Estimates for ideal, clean interfaces

P63/mmc Zr3Al3C5(0001) on P-6m2 WC(10-11) by surrogate r2SCAN+rVV10 -> interface separation energy 2.88 J m-2
PdHg(101)/IrGe4(10-11) interface by surrogate r2SCAN+rVV10 -> interface separation energy 1.84 J m-2
Au(100)/HfIr3(111) interface by surrogate r2SCAN+rVV10 -> interface separation energy 3.45 J m-2
P4/mmm NbRu(110) on I4/mmm BaO2(110) by surrogate r2SCAN+rVV10 (remark: this method failed a lab check: work of separation) -> interface separation energy 3.86 J m-2
Pm-3m VTc(111) on P-3m1 CaMg2Bi2(0001) by surrogate r2SCAN+rVV10 (remark: this method failed a lab check: work of separation) -> interface separation energy 2.31 J m-2
AlGaAs2(001) [zincblende (100)]/SrHfO3(101) interface by surrogate r2SCAN+rVV10 -> interface separation energy 1.2 J m-2
ZrH2(112)/trigonal SiO2(10-11) interface by surrogate r2SCAN+rVV10 (remark: this method failed a lab check: work of separation) -> interface separation energy 2.6 J m-2
F-43m CdTe(100) on I4/mmm Na2HgO2(001) by surrogate r2SCAN+rVV10 -> interface separation energy 0.37 J m-2
AgBr(100)/SrAs(10-10) interface by surrogate r2SCAN+rVV10 -> interface separation energy 1.31 J m-2
Au(110)/MgTe2(100) interface by surrogate r2SCAN+rVV10 (remark: this method failed a lab check: work of separation) -> interface separation energy 1.04 J m-2
Ag(110)/cubic GeTe(100) interface by surrogate r2SCAN+rVV10 (remark: this method failed a lab check: work of separation) -> interface separation energy 1.12 J m-2
P21212 Pd7Se4(010) on I23 Bi12GeO20(110) by surrogate r2SCAN+rVV10 (remark: this method failed a lab check: work of separation) -> interface separation energy 1.02 J m-2
Fm-3m Mg2Si(110) on R3m BaTiO3(11-20) by surrogate r2SCAN+rVV10 -> interface separation energy 1.38 J m-2
TaIr3(100)/ScNi2(100) interface by surrogate r2SCAN+rVV10 -> interface separation energy 4.59 J m-2
TmN(100)/BaZnO2(01-12) interface by surrogate r2SCAN+rVV10 -> interface separation energy 0.98 J m-2
Fe(110)/V3Sn(111) interface by surrogate r2SCAN+rVV10 -> interface separation energy 4.67 J m-2
Im-3 IrAs3(110) on Pm-3m BaZrO3(110) by surrogate r2SCAN+rVV10 -> interface separation energy 1.13 J m-2
W(110) on a VSi-ended V3Si(001) substrate by surrogate r2SCAN+rVV10 (remark: this method has passed no lab check, and failed one on pairs that react) -> work of interfacial separation per unit area 5.44 J m-2
SrCl2(111)/AlInAs2(100) [zincblende (110)] interface by surrogate r2SCAN+rVV10 -> interface separation energy 0.41 J m-2
P-3m1 AgScSe2(0001) on R3m InGaZnO4(11-20) by surrogate r2SCAN+rVV10 -> interface separation energy 0.96 J m-2
CuPd(110) on a BeAl2O4(101) substrate by surrogate r2SCAN+rVV10 (remark: this method failed a lab check: a work of adhesion's change between two substrates) -> work of interfacial separation per unit area 1.26 J m-2
I41md NbP(001) on Fm-3m LaN(100) by surrogate r2SCAN+rVV10 (remark: this method failed a lab check: work of separation) -> interface separation energy 2.26 J m-2
Cu2ZnSiS4(010)/Cu3PSe4(010) interface by surrogate r2SCAN+rVV10 -> interface separation energy 0.76 J m-2
Ba2Nb5O9(001)/hexagonal CdSe(10-10) interface by surrogate r2SCAN+rVV10 (remark: this method failed a lab check: work of separation) -> interface separation energy 0.83 J m-2
ScN(100)/SnO2(100) interface by surrogate r2SCAN+rVV10 -> interface separation energy 1.56 J m-2
LaS(100)/SrCaSi(001) interface by surrogate r2SCAN+rVV10 (remark: this method failed a lab check: work of separation) -> interface separation energy 0.86 J m-2
P6/mmm TaB2(0001) on I4/mmm Ba2PbO4(112) by surrogate r2SCAN+rVV10 (remark: this method failed a lab check: work of separation) -> interface separation energy 3.32 J m-2
Mo2GaC(0001)/Ir4Si5(001) interface by surrogate r2SCAN+rVV10 -> interface separation energy 4.57 J m-2
BaMoO3(100)/Au(100) interface by surrogate r2SCAN+rVV10 -> interface separation energy 1.6 J m-2
Y3Ge5(001)/AuI(001) interface by surrogate r2SCAN+rVV10 (remark: this method failed a lab check: work of separation) -> interface separation energy 0.32 J m-2
V(100)/Co2Al9(001) interface by surrogate r2SCAN+rVV10 -> interface separation energy 4.42 J m-2
α-W(100)/Ti3O(10-10) interface by surrogate r2SCAN+rVV10 -> interface separation energy 4.67 J m-2